Estimated by a model fitted to DFT

## Na2Te(111) on an AgAlTe2(110) substrate
ML-estimated r2SCAN+rVV10 results
W_sep: 0.27 J m-2

## TiH2(112) on an As2Se3(010) substrate
ML-estimated r2SCAN+rVV10 results
remark: this method failed a lab check: work of separation
W_sep: 1.14 J m-2